Within ML-r2SCAN, triclinic PbHf15O32 (space group P1) is found to have an elastic constant (C12) of 157 GPa.
Within ML-r2SCAN, monoclinic NiTe7 (space group C2/m) is found to have an elastic constant (C12) of 26 GPa.
Within ML-r2SCAN, rhombohedral Mg4ScRu3S12 (space group R-3m) is found to have an elastic constant (C12) of 64 GPa.
CuInSiS4 (space group P1) was studied in ML-r2SCAN+rVV10 and r2SCAN, where its elastic constant (C12) equals 30 GPa.